Approximate values from a learned model (not calculations):

Crystal, Theory, Remark, Separation work [J m-2]
P-3m1 TiS2(0001)/Fm-3m NaF(100) interface, ML-r2SCAN+rVV10, this method failed a lab check, 0.23
"P-62m Pd2Ge(10-10)/R-3c LaAlO3(0001) interface, fit 3", ML-r2SCAN+rVV10, this method failed a lab check, 1.03
P2_1/c MoO2(10-1)/Cmcm Pd3S(001) interface, ML-r2SCAN+rVV10, this method failed a lab check, 1.32
Pm-3m PrMg(100)/Fm-3m K2PtCl6(100) interface, ML-r2SCAN+rVV10, this method failed a lab check, 1.72